Estimates, from a fitted model

Columns: ML-estimated Debye temperature [K]; ML-estimated formation enthalpy per atom [eV per atom]; ML-estimated volume modulus [GPa]; ML-estimated mean atomic volume [Å³]; ML-estimated thermal conductivity [W/(m K)]
HfSc3I9Br4 is 130, -1.48, 14, 37, 0.73
Be₂CaSb₂ is 320, -0.43, 57, 22, 7.3
Ba0.92Ni4Sb7.3Sn4.7 is 260, -0.30, 80, 23, 14.5
MnS₅Zn₄ is 320, -1.03, 71, 20, 5.2
cubic AlCr₃ (Pm3̄n) is 590, -0.15, 150, 12.5, 18.1
B₁₂La is 1000, -0.33, 210, 8.5, 81
Pr₀.₉₈Ta₀.₀₈₁Sb₀.₇₂₉Te₁.₂₁ is 220, -1.35, 63, 30, 7.0
Hf₃In₂ is 230, -0.31, 110, 22, 7.2